Wherever a method is named below, the value is a machine-learned estimate of what it would give, not a calculation or measurement. Some random noise has been added.

In this work, the interfacial segregation energy for substitutional S at the Si(110) face beneath a layer of Ca (remark: an idealized interface) at the surrogate r²SCAN level is -2.48 eV.
The bulk-to-interface segregation energy that surrogate r²SCAN assigns to B on a host lattice site at the plane of contact between Ca (fcc) and Si(111) (remark: an idealized interface) is about -0.7 eV.
Result for one Sb atom in place of a host Si atom placed at the LaGa₂-on-Si(110) interface (remark: an idealized interface), surrogate r²SCAN level, minimum segregation energy (interface minus semiconductor interior, at the most favourable site): -1.16 eV.
Applied to the Sc_i defect at the junction of ReSi and SiGe(001) (remark: an idealized interface), surrogate r²SCAN gives the interfacial segregation energy as -2.5 eV.
The surrogate r²SCAN result for the segregation energy (best interface site versus semiconductor bulk, negative values favour pile-up) of an extra F atom between lattice sites where VIr meets SiGe(001) (remark: an idealized interface) is -0.7 eV.
Property: interfacial dopant segregation energy; system: the Cr interstitial at the buried interface of a-AlO₁.₂₉N₀.₁₄-covered Si(001) (remark: an idealized interface; a learned potential made the glass); surrogate r²SCAN value: about -0.08 eV.
Entry for CaSi (CrB type) on Ge(110) with In on a host lattice site at the interface (remark: an idealized interface): surrogate r²SCAN segregation energy (final minus initial energy as the dopant leaves the semiconductor interior for the best interface site) = -0.2 eV.
Turning to an extra Cu atom between lattice sites at the HfGe₂/Si(001) interface (remark: an idealized interface), the surrogate r²SCAN best-site segregation energy amounts to -1.4 eV.
The solute segregation energy (energy with the dopant at its preferred interface site less that with it in the semiconductor) obtained with surrogate r²SCAN for Zn on the Ge sublattice at an interface site in the Ti₅Si₃/Ge(001) stack (remark: an idealized interface) is -0.7 eV.
We consider substitutional Sb in the interfacial region of Ir₂Si (Co2Si type)/Ge(111) (remark: an idealized interface), for which the surrogate r²SCAN best-site segregation energy is about -1.6 eV.
In the surrogate r²SCAN description of the C_i defect at the plane of contact between Ni₄B₃ (relaxed from COD 1510942) and Si(001) (remark: an idealized interface), the segregation energy (energy change on moving the dopant from inside the semiconductor to its most stable interface site) is about -2.50 eV.
Density functional theory with surrogate r²SCAN puts the segregation energy for an interstitial Al atom at the BaGe/Si(111) interface (remark: an idealized interface) at about -1.4 eV.
According to surrogate r²SCAN, the dopant segregation energy (positive if the dopant prefers the semiconductor interior to every interface site) for Te on a host lattice site sitting between the La₅Si₃ (relaxed from COD 1531377) film and the Si(001) surface (remark: an idealized interface) equals about -2.3 eV.
